Within ML-r²SCAN, Sr4Mg3Zn [P4/mmm] is found to have a ħω_p of 4.29 eV.

a Ti3Pd5/Ge(110) stack was studied in ML-r²SCAN, where its specific interfacial energy equals 0.20 J m-2.

Within ML-r2SCAN+rVV10 with HSE06 band edges, monolayer GaSe on PdBi2 (remark: this method failed a lab check) is found to have an n-type Schottky barrier of 0.51 eV.

The (112) surface of Ni14ZnSn [P4/mmm] was studied in ML-RPBE, where its CO adsorption energy (RPBE) equals -1.67 eV.

the NiSi2(110)/single-layer GaSe junction was studied in ML-r2SCAN+rVV10 with HSE06 band edges (remark: this method failed a lab check), where its n-type Schottky barrier equals 1.31 eV.

Within ML-r2SCAN with HSE06's shift, non-crystalline 90.7HfO2-9.3B2O3 (mol%) (remark: a learned potential made the glass; this method failed a lab check) is found to have an estimated E_Tauc of 5.55 eV.

Within ML-HSE, Rb2SnTe4 [C2/m] is found to have an estimated band gap of 1.37 eV.

monoclinic YF3 [C2/m, monoclinic] was studied in ML-r²SCAN, where its B_0 equals 92 GPa.

trigonal SrMnSeO6 [P312, trigonal] was studied in ML-r2SCAN+U and HSE06, where its static k value equals 10.7.

Within ML-r2SCAN+U, triclinic SrCe(CO3)2Br [P-1, triclinic] is found to have a B_0 of 66 GPa.

monoclinic CsRb2K2ReO6 [C2/m, monoclinic] was studied in ML-r²SCAN, where its estimated band gap equals 2.64 eV.

Im-3m Li(100) on Pmna PdP2O6(010) was studied in ML-r2SCAN+rVV10 (remark: this method failed a lab check), where its work of separation W_sep equals 2.92 J m-2.

Within ML-r2SCAN with HSE06 band edges, a ReB2/AlGaN2(10-10) stack (remark: this method failed a lab check) is found to have an n-type Schottky barrier of 1.47 eV.

The Sn–Zn antisite pair in tetragonal Zn2SnO4 [I-42d, tetragonal] (charge: 0) was studied in ML-r²SCAN, where its E_f (close antisite pair) equals 1.32 eV.

Within an ML model of a learned potential, non-crystalline Si36S44Se20 is found to have a mass density (ρ) of 2.06 g/cm3.

the KSbO3/KxAg1−xSbO3 (x = 0.5) heterojunction on a (001) KTaO3 substrate was studied in an ML model of a dielectric-dependent hybrid + SOC (remark: this method failed a lab check), where its electron barrier from KSbO3 into K0.5Ag0.5SbO3 equals 0.29 eV.